Neural-network predictions:

ML-r²SCAN run on (211)-oriented tetragonal CdNi₂P₄ surface (I4/mmm) finished: workfunction = 4.80 eV
ML-HSE06 + spin-orbit coupling run on In0.3125Al0.375Ga0.3125As/In0.0625Ga0.9375Sb on InP(001) (remark: this method failed a lab check) finished: valence-band edge of In₀.₃₁₂₅Al₀.₃₇₅Ga₀.₃₁₂₅As above that of In₀.₀₆₂₅Ga₀.₉₃₇₅Sb = -1.02 eV
ML-r²SCAN run on orthorhombic MoCrPt₁₄ (C222₁) finished: bulk modulus = 261 GPa
ML-r²SCAN run on hexagonal Y₃Rh₂GeAg₃ (P6̄2m) finished: modulus of elasticity in shear = 33.9 GPa
ML-r2SCAN+rVV10 run on glassy 45.1SrO·34.1PbO·9.9Ga₂O₃·11HfO₂ (remark: a learned potential made the glass) finished: dens. = 6.52 g cm⁻³
ML-HSE06 + spin-orbit coupling run on indium antimonide/aluminum phosphide, coherently strained to (110)-oriented ZnSe (remark: this method failed a lab check) finished: conduction-band edge of AlP above that of InSb = 0.41 eV
ML-r2SCAN with HSE06 band edges run on Zr2Rh on Si(001), with segregated N (remark: this method failed a lab check) finished: Schottky barrier height for electrons = 0.34 eV
ML-r2SCAN+rVV10 run on Rb2K2BeP2 (R-3m) finished: average electron effective mass = 0.32 mₑ